Approximate values from a learned model for known or invented materials (not simulated directly).

We ran ML-r2SCAN+rVV10 on PbCdS2 (Fd-3m) (remark: without LO-TO splitting) and found that its highest zone-center phonon frequency is 216 cm-1.
We ran ML-DFT-r2SCAN on Mn3Ge3Pt10 (Fmm2) (remark: without LO-TO splitting) and found that its highest zone-center phonon frequency is 261 cm-1.